- SrZnGa₂S₅ [P1]: ML-r2SCAN meta-GGA formation energy from the elements -1.23 eV atom⁻¹
- Y₃Ni₂RhIn₃ [P-62m]: ML-r2SCAN meta-GGA shear elastic modulus 31.6 GPa